Predictions of a model fitted to DFT for real and hypothetical materials

Crystal	Space group	Functional	Result
Ge2 Ni1 V1	No. 11	ML-DFT-r2SCAN	net moment 0.000 μB per atom
Cr1 O4 P1 (112)	No. 63	ML-r²SCAN+U	predicted gap at face 1.61 eV
Mg1 O9 Sr3 Ta2	No. 164	ML-r²SCAN+U	electron mass (in the ab plane) 0.77 m_e
Bi2 Mn2 Sr1	No. 11	ML-DFT-r2SCAN	vibrational free energy (298 K) -64 meV/atom
Ba1 Cr2 Ga2	No. 129	ML-DFT-r2SCAN	elastic constant (C44) 40.7 GPa
CsBaNbS4	P21/m	ML-r²SCAN+rVV10 shifted to the HSE06 gap	birefringence at long wavelengths 0.066
C1 Hf3 O3	No. 12	ML-r²SCAN+rVV10	cohesive energy 7.87 eV/atom
P42/mnm MnF2(100) on I41/a CaZnF4(112)	-	ML-r²SCAN+rVV10	shortest distance across 2.00 Å